Ti2MgWO6 (space group Fm-3m)
functional: ML-r²SCAN
shear wave velocity: 3.58 km s⁻¹